Machine-learning estimates for real and hypothetical materials (not first-principles results):

We ran ML-r²SCAN+rVV10 on NbCu3Ge4Te5S3 (No. 1) and found that its E_form is -0.2 eV atom⁻¹.